Machine-learning estimates, not calculations

Within estimated r²SCAN+rVV10, P4/mmm CoPt(100) on Fd-3m Ca2Nb2O7(110) (remark: this method failed a lab check: work of separation) is found to have a work of separation of 1.3 J m-2.
Within estimated r²SCAN+rVV10, an antifluorite Na2Te(111)/rhombohedral RbLaS2(0001) stack is found to have a work of separation of 0.47 J m-2.
Within estimated r²SCAN+rVV10, F-43m NiMnSb(111) on R-3m Bi2Se3(0001) (remark: this method failed a lab check: work of separation) is found to have a work of separation of 1.64 J m-2.
Within estimated r²SCAN+rVV10, the NdB$_{6}$(111) [Pm-3m]/MgMoN$_{2}$(10-10) [P6$_{3}$/mmc] interface (remark: this method failed a lab check: work of separation) is found to have a work of separation of 1.57 J m-2.
Within estimated r²SCAN+rVV10, the Co(100) [Fm-3m]/Ta$_{2}$AlC(0001) [P6$_{3}$/mmc] interface is found to have a work of separation of 5.32 J m-2.
Within estimated r²SCAN+rVV10, the Hf(0001) [P6$_{3}$/mmc]/IrO$_{2}$(100) [P4$_{2}$/mnm] interface is found to have a work of separation of 6.58 J m-2.
Li(110) on Mo-ended SrMoO3(001) (cubic perovskite structure) was studied in estimated r²SCAN+rVV10 (remark: this method has passed no lab check, and failed one on pairs that react), where its work of separation equals 1.7 J m-2.
the Ti$_{5}$Al$_{2}$C$_{3}$(0001) [R-3m]/PtSi(100) [Pnma] interface was studied in estimated r²SCAN+rVV10, where its work of separation equals 4.37 J m-2.
the ZnO(10-10) [P6$_{3}$mc]/NbBO$_{4}$(100) [I4$_{1}$/amd] interface was studied in estimated r²SCAN+rVV10, where its work of separation equals 0.98 J m-2.
the PtSi(011) [Pnma]/CuAlSe$_{2}$(103) [I-42d] interface was studied in estimated r²SCAN+rVV10 (remark: this method failed a lab check: work of separation), where its work of separation equals 1.25 J m-2.
P-3m1 NiTe2(0001) on C2/m NbTe2(20-1) was studied in estimated r²SCAN+rVV10, where its work of separation equals 0.43 J m-2.
Within estimated r²SCAN+rVV10, a Ta(110) coating on LaAlO$_{3}$(10−10) (remark: this method failed a lab check: a work of adhesion's change between two substrates) is found to have a work of separation of 1.88 J m-2.
the ZrRh$_{3}$(100) [Pm-3m]/NbIr$_{3}$(111) [Pm-3m] interface was studied in estimated r²SCAN+rVV10, where its work of separation equals 4.78 J m-2.
the Si(110) [Fd-3m]/PdS(110) [P4$_{2}$/m] interface was studied in estimated r²SCAN+rVV10, where its work of separation equals 1.99 J m-2.
the PdHg(101) [P4/mmm]/Cu$_{2}$HgSiS$_{4}$(010) [Pmn2$_{1}$] interface was studied in estimated r²SCAN+rVV10 (remark: this method failed a lab check: work of separation), where its work of separation equals 0.82 J m-2.
Within estimated r²SCAN+rVV10, P42/nmc HfO2(001) on R-3c GaF3(01-12) is found to have a work of separation of 1.7 J m-2.
Within estimated r²SCAN+rVV10, the NbTe$_{4}$(100) [P4/mcc]/NaLuS$_{2}$(0001) [R-3m] interface (remark: this method failed a lab check: work of separation) is found to have a work of separation of 0.36 J m-2.
Within estimated r²SCAN+rVV10, a V(110) coating on BaO-terminated BaSnO$_{3}$(001) (remark: this method failed a lab check: a work of adhesion's change between two substrates) is found to have a work of separation of 1.48 J m-2.
Within estimated r²SCAN+rVV10, the Al(100) [Fm-3m]/Bi$_{2}$TeO$_{6}$(110) [Cmce] interface (remark: this method failed a lab check: work of separation) is found to have a work of separation of 3.99 J m-2.
the LaRu$_{2}$(110) [Fd-3m]/PdS$_{2}$(001) [Pbca] interface was studied in estimated r²SCAN+rVV10 (remark: this method failed a lab check: work of separation), where its work of separation equals 1.96 J m-2.
P4/mmm SrNb4O6(001) on Pm-3m AuZn(100) was studied in estimated r²SCAN+rVV10, where its work of separation equals 1.35 J m-2.
Within estimated r²SCAN+rVV10, the Co$_{2}$B(101) [I4/mcm]/ZrTe(11-20) [P-6m2] interface is found to have a work of separation of 2.69 J m-2.
a Fe(110) coating on GaN(10−10) was studied in estimated r²SCAN+rVV10 (remark: this method failed its lab check), where its work of separation equals 2.77 J m-2.
Within estimated r²SCAN+rVV10, the Pd$_{4}$Se(100) [P-42$_{1}$c]/MoN(10-11) [P6$_{3}$mc] interface is found to have a work of separation of 3.16 J m-2.
Within estimated r²SCAN+rVV10, P-3m1 MgCl2(0001) on P-62m CaAgAs(0001) is found to have a work of separation of 0.27 J m-2.
Within estimated r²SCAN+rVV10, the Tb(0001) [P6$_{3}$/mmc]/MgF$_{2}$(110) [P4$_{2}$/mnm] interface (remark: this method failed a lab check: work of separation) is found to have a work of separation of 0.94 J m-2.
the MgO(100) [Fm-3m]/Mg$_{2}$Ge(110) [Fm-3m] interface was studied in estimated r²SCAN+rVV10, where its work of separation equals 0.52 J m-2.
the CrSb(0001) [P6$_{3}$/mmc]/Ti$_{3}$Al(10-10) [P6$_{3}$/mmc] interface was studied in estimated r²SCAN+rVV10, where its work of separation equals 3.04 J m-2.
Within estimated r²SCAN+rVV10, the CsS(010) [Immm]/CeO$_{2}$(111) [Fm-3m] interface is found to have a work of separation of 0.42 J m-2.
F-43m CdTe(110) on R-3m CuCrO2(1-102) was studied in estimated r²SCAN+rVV10, where its work of separation equals 0.49 J m-2.
Pm-3n Nb3Au(100) on Fm-3m Ir(100) was studied in estimated r²SCAN+rVV10, where its work of separation equals 6.24 J m-2.
the Th(110) [Fm-3m]/Al$_{2}$O$_{3}$(01-12) [R-3c] interface was studied in estimated r²SCAN+rVV10 (remark: this method failed a lab check: work of separation), where its work of separation equals 1.33 J m-2.